| crystal | theory | remark | estimated Tauc gap [eV] |
|---|---|---|---|
| glassy Zr0.81Ga0.19O1.905 | ML-r2SCAN with HSE06's shift | a learned potential made the glass; this method failed a lab check | 5.1 |
| glassy Al0.42Hf0.35Ta0.23O1.905 | ML-r2SCAN with HSE06's shift | a learned potential made the glass; this method failed a lab check | 5.0 |
| glassy Ge10S38Se52 | ML-r2SCAN with HSE06's shift | a learned potential made the glass; this method failed a lab check | 1.9 |
| glassy Zr0.54Te0.46O2 | ML-r2SCAN with HSE06's shift | a learned potential made the glass; this method failed a lab check | 3.9 |
| glassy Ge30S23Se8Te39 | ML-r2SCAN with HSE06's shift | a learned potential made the glass; this method failed a lab check | 0.9 |
| glassy Al0.66Hf0.28La0.06O1.64 | ML-r2SCAN with HSE06's shift | a learned potential made the glass; this method failed a lab check | 6.0 |
| glassy Ta0.74Hf0.11Zn0.1Ba0.05O2.22 | ML-r2SCAN with HSE06's shift | a learned potential made the glass; this method failed a lab check | 4.7 |
| glassy Al0.64Si0.32Zr0.04O1.68 | ML-r2SCAN with HSE06's shift | a learned potential made the glass; this method failed a lab check | 5.8 |
| amorphous Sn83Co10In7 oxide | ML-r2SCAN with HSE06's shift | a learned potential made the glass; this method failed a lab check | 2.2 |
| glassy Hf0.86Si0.14O2 | ML-r2SCAN with HSE06's shift | a learned potential made the glass; this method failed a lab check | 5.6 |
| glassy Al0.44Si0.32La0.24OxNy (N/(N+O) = 0.26) | ML-r2SCAN with HSE06's shift | a learned potential made the glass; this method failed a lab check | 4.8 |
| amorphous Hf57Ge22In21 oxynitride with 44% N | ML-r2SCAN with HSE06's shift | a learned potential made the glass; this method failed a lab check | 3.1 |
| glassy Zn0.58Al0.42OxNy (N/(N+O) = 0.5) | ML-r2SCAN with HSE06's shift | a learned potential made the glass; this method failed a lab check | 2.6 |
| amorphous Al45B36Hf19 oxide | ML-r2SCAN with HSE06's shift | a learned potential made the glass; this method failed a lab check | 6.2 |
| glassy Si0.94Na0.06OxNy (N/(N+O) = 0.77) | ML-r2SCAN with HSE06's shift | a learned potential made the glass; this method failed a lab check | 4.7 |
| amorphous Cu56Hf44 oxide | ML-r2SCAN with HSE06's shift | a learned potential made the glass; this method failed a lab check | 3.9 |